Learned estimates of DFT results for possibly hypothetical materials (not calculations)

* Pd4AgZn3 [Pmmm, orthorhombic]: ML-DFT-r2SCAN plasma frequency 6.14 eV
* Y4GaSn3 [Pmm2, orthorhombic]: ML-DFT-r2SCAN plasma frequency 3.24 eV
* Ca3Ni7Pd4 [C2/m, monoclinic]: ML-DFT-r2SCAN plasma frequency 3.06 eV
* InRh2O6 [P4_2/mnm, tetragonal]: ML-r²SCAN, from the Fermi surface mean plasma frequency 1.18 eV
* Ac4Sc2Mn2FeH15 [P1, triclinic]: ML-DFT-r2SCAN plasma frequency 0.76 eV
* ZrGa3Si3Bi2Sb3 [P321, trigonal]: ML-r²SCAN+rVV10 plasma frequency 1.63 eV
* Ca2PtCu [Amm2, orthorhombic]: ML-DFT-r2SCAN plasma frequency 4.29 eV
* Si3Ni2Al3 [P6_3/mmc, hexagonal]: ML-DFT-r2SCAN plasma frequency 4.59 eV